Machine-learning estimates, not calculations

{"formula": "film of Li(110) (Im-3m) on Ga2AsP(112) (P-4m2) [zincblende (110)]", "xc": "estimated r2SCAN+rVV10", "remark": "this method failed a lab check: work of separation", "work of separation [J/m²]": 1.74}
{"formula": "film of AuSn(0001) (P63/mmc) on Sc2C(0001) (P-3m1)", "xc": "estimated r2SCAN+rVV10", "work of separation [J/m²]": 2.82}